Predictions of a model fitted to DFT for known or invented materials:

Crystal; Symmetry; System; Theory; Remark; Result
NiAl(110)/TiSi-ended Ti5Si3(0001) stack; -; -; ML-r2SCAN+rVV10; this method failed a lab check; work of separation 3.01 J/m²
BaSrZn (001) surface; P4/nmm, No. 129; -; ML-r2SCAN+rVV10; -; work function 2.56 eV
KTaO3/Ca0.5Pb0.5SnO3 on SrZrO3(001); -; -; an ML model of a dielectric-dependent hybrid + SOC; this method failed a lab check; hole barrier from the first layer into the second -0.41 eV
MgIn2GeO6; I222, No. 23; -; ML-r2SCAN meta-GGA; -; static permittivity 10.5
ZnTe(110) [F-43m]/TmN(100) [Fm-3m] heterointerface; -; -; ML-r2SCAN+rVV10 with HSE06 band edges; 4f levels left out; valence offset (film less substrate) -0.03 eV
Sr3GaN3; P63/m; -; ML-DD-RSH-CAM with spin-orbit coupling; -; predicted band gap 1.77 eV
Mo5CrGa2; P-4m2; (210) surface; ML-r2SCAN meta-GGA; -; surface energy 2.73 J/m²
MnFe4 (012) surface; Fmmm, No. 69; -; ML-RPBE; -; adsorption energy of C by RPBE 1.46 eV
RhSn2/BeTe(110) contact; -; -; ML-r2SCAN meta-GGA; -; interface energy 0.93 J/m²
NbIr3/AlP(110) contact; -; -; ML-r2SCAN meta-GGA; -; interface energy 1.08 J/m²
ZrAl3(001) [I4/mmm]/ZnTe(100) [F-43m]; -; -; ML-r2SCAN+rVV10 with HSE06 band edges; this method failed a lab check; electron barrier 1.43 eV
CuScS2; Pnma, No. 62; T = 300 K; ML-r2SCAN+rVV10; -; isotopically pure lattice thermal conductivity 2.68 W/(m K)
ordered In1.9375Al0.0625O3; R3, No. 146; neutral O vacancy, oxygen-rich environment; ML-r2SCAN meta-GGA; -; defect formation energy 3.67 eV
BaZr2F10; C2/c, No. 15; substitutional Ta impurity at the Zr site, in the growth limit that most favours this defect; ML-r2SCAN with HSE06 band edges; further charges may be stable; formation energy with Fermi level in mid gap -1.50 eV
ScRh3Si2 (21-30) surface; P6/mmm, No. 191; -; ML-r2SCAN meta-GGA; -; adsorption energy of H2O by r2SCAN -1.00 eV
Ni6Pd (021) surface; C2/m, No. 12; -; ML-r2SCAN meta-GGA; -; adsorption energy of H by r2SCAN -0.58 eV